Learned estimates of DFT results for materials that may not exist

formula & space group & functional & mean linear thermal expansion at 300 K by r2SCAN [10⁻⁶/K] \\
\hline
Sr4In8Sn14P7Pt & Cmcm & ML-r2SCAN, quasi-harmonic to first order & 12 \\
orthorhombic V2CoRh5 & Pbam & ML-r2SCAN, quasi-harmonic to first order & 9 \\